Machine-learning estimates for possibly hypothetical materials.

Calculations on Be10N2O7 in R3m with ML-HSE06 yield an estimated bandgap energy of 6.14 eV. With ML-r2SCAN, we obtain for Fe7Zn3(1 1 0) surface in Cmc2_1 an electron work function of 4.33 eV. With ML-r2SCAN, we obtain for CaOSSr(0 0 1) surface in P4/mmm (from the bulk band edges) an ionisation energy of 4.38 eV. With ML-r2SCAN, we obtain for Ir3Th in Pm-3m a bare plasma frequency ω_pl of 6.15 eV. With ML-r2SCAN+rVV10 with HSE06 band edges, we obtain for cubic Nb3Pt (110) deposited on orthorhombic LaLuO3 (100) (remark: this method failed a lab check) an electron injection barrier of 2.33 eV. With ML-r2SCAN+rVV10, we obtain for TiO2–Nb2O5–La2O3 glass (80.2 mol% TiO2, 13.8 mol% Nb2O5, 6 mol% La2O3) (remark: a learned potential made the glass) a Young's modulus of elasticity of 106 GPa. Calculations on Sb3SeTl4 in I-42m with ML-r2SCAN yield a room-temperature resistivity of 126 μΩ·cm. With ML-HSE06, we obtain for C12H8MoN2O4Zn in P2_1/m an estimated bandgap energy of 3.54 eV. Calculations on Ca and Li on each other's sites in Li2CaUF8 in I-4m2 (charge: 0) with ML-r2SCAN+U yield an E_f (close antisite pair) of 0.48 eV. With ML-r2SCAN, we obtain for Al0.75Zr0.25O0.8N0.55 glass (remark: a learned potential made the glass) a static relative permittivity of 13.8. With ML-r2SCAN+rVV10, we obtain for CeCl3HI3Pt(12-32) surface in R3m a surface energy σ of 0.21 J/m^2. Calculations on Rh2SiZn in P4/mmm with ML-r2SCAN yield a bare plasma frequency ω_pl of 5.30 eV. Calculations on CPrSi2W2 in P4/mmm with ML-r2SCAN (remark: 4f levels left out) yield an estimated bandgap energy of 0.00 eV. Calculations on Zr0.67Sr0.27Hf0.06O0.94N0.53 glass with ML-r2SCAN with HSE06's shift (remark: a learned potential made the glass; this method failed a lab check) yield an estimated Tauc gap of 3.34 eV. Calculations on Cu3Ge2Hf3Pd in P-62m with ML-r2SCAN yield a modulus of elasticity in shear of 75 GPa. Calculations on B2O3–Sc2O3–ZrO2 glass (25.8 mol% B2O3, 25.8 mol% Sc2O3, 48.5 mol% ZrO2) with ML-r2SCAN (remark: a learned potential made the glass) yield a static relative permittivity of 15.3.